RbUO3F (#11)
functional: ML-HSE06
high-frequency dielectric constant ε_∞: 2.96

BaLa2S4N2O6 (#25)
functional: ML-r²SCAN
r2SCAN high-frequency relative permittivity: 3.84

K2PoSe3 (#2)
functional: ML-r²SCAN
r2SCAN high-frequency relative permittivity: 5.85

PbMg2O4 (#14)
functional: ML-r²SCAN
high-frequency dielectric constant ε_∞: 4.33

W6MoSe6S8 (R3)
functional: ML-r²SCAN
r2SCAN high-frequency relative permittivity: 11.1

NaZnPO4 (Pna21)
functional: ML-HSE06
high-frequency dielectric constant ε_∞: 2.37

BaTh(BO3)2 (#148)
functional: ML-r²SCAN0
high-frequency dielectric constant ε_∞: 2.90

Li3Tl3Zn4MoS10 (#2)
functional: ML-r²SCAN
r2SCAN high-frequency relative permittivity: 6.07

pyrite-type zinc peroxide
functional: ML-r²SCAN
high-frequency dielectric constant ε_∞: 4.01

K(C4H4N2)(NO2) (#15)
functional: ML-r²SCAN and r²SCAN+rVV10
high-frequency dielectric constant ε_∞: 2.58

rubidium zinc phosphate (#51)
functional: ML-HSE06
high-frequency dielectric constant ε_∞: 2.39

SrBe2AlN3 (#58)
functional: ML-r²SCAN
r2SCAN high-frequency relative permittivity: 4.83

magnesium hydroxychloride (#62)
functional: ML-r²SCAN
high-frequency dielectric constant ε_∞: 2.62

Ba2NdReO6 (#3)
functional: ML-r²SCAN
r2SCAN high-frequency relative permittivity: 5.70

Ge2SiO6 (#113)
functional: ML-r²SCAN
high-frequency dielectric constant ε_∞: 3.59

BaCaRe2N6 (#8)
functional: ML-r²SCAN
high-frequency dielectric constant ε_∞: 5.72